ML estimates (not simulated directly).

Formula	Method	Remark	Unrelaxed interfacial separation energy per unit area [J/m²]
hafnium oxide covered by Fe₃Ta	ML-r2SCAN	a learned potential made the glass	2.92